Mg2GeS4 (space group Fd-3m) by ML-r²SCAN+rVV10 → mean electron effective mass 0.220 electron masses
interface of Al0.5625Ga0.4375As0.6875P0.3125 with InxGa1−xP (x = 0.25) on a (001) In0.375Al0.625As substrate by ML-HSE06 + spin-orbit coupling (remark: this method failed a lab check) → hole barrier from the first layer into the second -0.05 eV
glassy arsenic-antimony-tellurium (23 at.% As, 59 at.% Sb and 18 at.% Te) by ML-r²SCAN+rVV10 (remark: a learned potential made the glass) → Young's modulus 29.0 GPa
La2RhSn3 (space group Fmmm) by ML-r²SCAN → formation energy -0.82 eV per atom
cubic La3Ir4Sn4 (space group #217) by ML-PBEsol + spin-orbit coupling → resistivity at 300 K 177 μΩ cm
triclinic Sr3SnSeS3 (space group #1), (001) face by ML-r²SCAN → adsorption energy of CH3 by r2SCAN 1.45 eV
a-Al2O3/crystalline HfRuC2 interface by ML-r²SCAN (remark: a learned potential made the glass; this method failed a lab check) → effective work function 4.15 eV
Pm2HgS4 (space group Cmmm) by ML-r²SCAN+rVV10 (remark: 4f levels left out) → predicted band gap 1.29 eV
trigonal Pb2MgS3 (space group #156) by ML-r²SCAN → electronic permittivity by r2SCAN 9.6
trigonal Na14Ca2O9 (space group #147), Na self-interstitial (Na_i) by ML-HSE06 (remark: further charges may be stable) → transition level above valence band (+1/0) 3.60 eV
orthorhombic RbNbO2F2 (space group #40), (010) face by ML-r²SCAN → surface energy 0.30 J/m²
orthorhombic Li3BiF6 (space group #33) by ML-r²SCAN+U → hole mass 5.6 m_e